Estimated by a model fitted to DFT

CaBr2(010) with a BeO(10-10) overlayer; estimated r2SCAN+rVV10; work of interfacial separation: 0.71 J/m2